## PtZr₃O₈ (P1), neutral V_Pt, Pt-rich
ML-r²SCAN results
formation energy E_f: 5.77 eV

## HfPtZn (Pnma), neutral V_Zn, Zn-rich
ML-r²SCAN results
formation energy E_f: 1.46 eV

## InHfS₂ (P6₃/mmc), neutral V_S, S-rich
ML-r²SCAN results
formation energy E_f: 3.66 eV

## Bi₃SeS₂ (P3̄m1), neutral V_S, S-rich
ML-r2SCAN+rVV10 results
formation energy E_f: 1.73 eV